This document contains no calculations or measurements, only machine-learned estimates of what each named method would give. Some random noise has been added.

Turning to the Pt(001)-on-orthorhombic perovskite-type NaTaO3(120) interface carrying H at 10.9 atoms per nm² (remark: not checked against measurements), the ML-predicted r2SCAN work of adhesion (energy per area to part the interface into relaxed surfaces, leaving the impurity where the energy is lower) amounts to about 0.06 J/m2.
At the ML-predicted r2SCAN level, the segregation energy (negative when the best interface site is more stable than a site inside the semiconductor) for the HfGa3/Si(110) interface with the Zn interstitial (remark: an idealized interface) is -1.60 eV.
Within the ML-predicted HSE06 approximation, the interstitial trapping energy for interstitial C trapped by a vacancy decorated with two Be on adjacent substitutional sites in Si (Fd-3m) (remark: all defects neutral) takes the value 4.65 eV.
As for Ru(0001) on Zr-ended aluminium diboride-type ZrB2(0001) with 5.1e14 atoms/cm² of Cr trapped beneath the film (remark: this method has passed no lab check, and failed one on pairs that react), the relaxed separation work with ML-predicted r2SCAN+rVV10 comes out at 4.0 J/m2.
Result for a complex of Ru at a site normally held by Ge and Cd occupying one Ge site at nearest-neighbour separation in Ge, ML-predicted HSE06 level, pair stabilization energy (energy saved by combining two neutral defects into a neutral complex): 0.1 eV.
At the ML-predicted HSE06 level, the pair binding energy (neutral charge states, negative if unbound) for the 1NN complex of the Fe adatom with a single Mg atom replacing Mo in monolayer MoSe2 is about 2.5 eV.
